Estimates, from a fitted model

NPS has an ML-estimated modulus of compression of 36 GPa at room temperature.
CuO₆Ru₃ has an ML-estimated modulus of compression of 150 GPa at room temperature.
Cs₅O₅Sb has an ML-estimated modulus of compression of 26 GPa at room temperature.
Al₂Ba₂CdS₇Zn has an ML-estimated modulus of compression of 54 GPa at room temperature.